ML estimates (not first-principles results):

With ML-r2SCAN, we obtain for HfAl3 on Cd2SeTe(110) an interfacial energy per unit area (γ_int) of 0.93 J m-2.